Estimates, from a fitted model

Datasheet — Sn0.01Te0.01Pb0.99S0.99
ML-estimated bandgap ........ 0.31 eV
Datasheet — PrSiBO5
ML-estimated bandgap ........ 6.8 eV